compound	symmetry	functional	cohesive energy with spin-orbit coupling [eV/atom]
AuLaSrS$_{3}$	P2$_{1}$/m	ML-r²SCAN+rVV10	4.99
Ba$_{3}$NaSbO$_{6}$	R-3c	ML-r²SCAN+rVV10	5.14
BiIn$_{5}$Se	P2$_{1}$/m	ML-r²SCAN+rVV10	2.54
Sn(SbF6)F	P1	ML-r²SCAN+rVV10	3.88